ML estimates for real and hypothetical materials (not simulated directly).

- NaY(SeO3)2 in P-1: ML-r²SCAN directionally averaged lattice thermal conductivity κl at 300 K for a monoisotopic composition (Peierls–Boltzmann equation, r2SCAN) 1.52 W/m-K
- MgCr2O7 in R-3m: ML-HSE estimated band gap Eg 3.76 eV
- BaFe2Se2S2 in I4/m: ML-r²SCAN modulus of rigidity (G) 15.9 GPa
- LaSe/GaN(000-1) contact: ML-r²SCAN areal energy density of the interface 1.32 J m⁻²
- ZnxCd1−xSe (x = 0.6875)/GaAs heterojunction grown on Zn0.75Cd0.25Se(001): ML-HSE06 + spin-orbit coupling (remark: this method failed a lab check) valence-band offset (Zn0.6875Cd0.3125Se minus GaAs) -0.90 eV
- Pt2In2Te5 (132) in C2/m: ML-r²SCAN E_surf 0.23 J m⁻²
- CaAg3C10N9O6 in R3c: ML-r2SCAN+D4 estimated band gap Eg 3.07 eV
- MgGeN2 in Pna21, Mg_i defect: ML-r2SCAN with HSE06 band edges (remark: further charges may be stable) (0/+1) thermodynamic transition level above the valence band edge 3.65 eV
- Cu2As/InGaAs2(001) contact: ML-r²SCAN areal energy density of the interface 0.50 J m⁻²
- MgCu5Zn7 in Imm2, interchange of one Mg atom and one Cu atom, charge: 0: ML-r²SCAN antisite pair formation energy (nearby sites) 0.48 eV
- Sc4N in C2/m, (11-1) surface: an ML model of the study of adsorption in HSE06+D4 (starting from r2SCAN's structures) adsorption energy ΔE_H calculated with HSE06+D4 -1.47 eV
- LiTiTe2 (01-11) in P-3m1: ML-r2SCAN+rVV10 E_surf 0.51 J m⁻²
- Hg2Ru3OsSi2 in R3m: ML-r²SCAN modulus of rigidity (G) 47.2 GPa
- Ca2Pd3 in R-3m: ML-r2SCAN+rVV10 enthalpy of formation -0.62 eV/atom
- amorphous Ge38Si15Se37S10: ML-r2SCAN+D3 (remark: a learned potential made the glass) formation energy per atom (ΔEf) -0.15 eV/atom
- Ba2Sb3AsPb2S10 in P1: ML-r²SCAN electronic contribution to the dielectric constant from r2SCAN 7.02
- Fe67Hf6P27 metallic glass: ML-r²SCAN (remark: a learned potential made the glass) formation energy per atom (E_form) -0.24 eV/atom
- film of Cu(111) on fluorite-structured BaF2(110): ML-r2SCAN+rVV10 (remark: this method failed a lab check) work of separation W_sep 0.38 J m⁻²
- SrTixGe1−xO3 (x = 0.75)/NaSbO3 heterojunction grown on SrHf0.5Ge0.5O3(001): an ML model of a dielectric-dependent hybrid + spin-orbit coupling (remark: this method failed a lab check) valence-band offset (SrTi0.75Ge0.25O3 minus NaSbO3) 0.88 eV
- Tl2InGaBr4 in P2/m: ML-r2SCAN+rVV10 hole mass 0.318 m₀
- β-Al0.25In0.5Ga1.25O3/β-Al0.25Ga1.75O3 on β-Al1.5In0.25Ga0.25O3(010): an ML model of a dielectric-dependent hybrid + spin-orbit coupling (remark: this method failed a lab check) conduction-band offset (β-Al0.25Ga1.75O3 minus β-Al0.25In0.5Ga1.25O3) 0.63 eV
- InAs0.125P0.4375Sb0.4375/Al0.4375Ga0.5625As0.5625Sb0.4375 heterojunction grown on InP(001): ML-HSE06 + spin-orbit coupling (remark: this method failed a lab check) valence-band offset (InAs0.125P0.4375Sb0.4375 minus Al0.4375Ga0.5625As0.5625Sb0.4375) 0.32 eV
- Ba2InSi3Ag2Pt2 in P21/m: ML-r²SCAN Drude plasma frequency 3.85 eV
- Zr3Mn7Rh2 in R-3m: ML-r²SCAN estimated band gap Eg 0.00 eV